Estimates for ideal, clean interfaces

- MgCu2-type ZrW₂ (110)/cubic Nb₃Ge (100) interface: ML-predicted r2SCAN+rVV10 work per unit area to separate the interface into two free surfaces 5.1 J/m^2
- face-centered cubic Al (111)/cubic LaNi₂ (111) interface: ML-predicted r2SCAN+rVV10 work per unit area to separate the interface into two free surfaces 2.7 J/m^2